Estimated by a model fitted to DFT

1. wurtzite GaN, Mn on Ga's site next to Nb on Ga's site: ML-predicted HSE06 binding energy (positive if they attract) (Mn_Ga(-1) + Nb_Ga(+1) → Mn_Ga–Nb_Ga(0)) 0.88 eV